Estimates, from a fitted model

Columns: ML-estimated shear wave velocity [km·s⁻¹]; ML-estimated shear modulus G [GPa]; ML-estimated room-temperature thermal conductivity [W/(m K)]; ML-estimated Debye temperature θ_D [kelvins]; ML-estimated formation enthalpy [eV/atom]
CuSnS₂: 2.27 24.7 1.46 255 -0.46
NaTl3PdBrCl5: 1.24 7.7 0.414 135 -1.11
Eu₂CdSb₂ [P6₃/mmc]: 1.88 24.3 1.00 189 -0.97
K₃AlN₂: 2.70 18.4 2.44 324 -0.50
Cu₂Ru [P6/mmm]: 2.67 71 52 380 0.14
CsMg₂Ta₃O₁₀: 3.01 59 1.77 373 -3.02
Ni2SiH2S5: 2.60 18.9 3.03 292 -0.51
BaNa₀.₄Li₀.₆Sb: 2.13 21.4 1.28 210 -1.01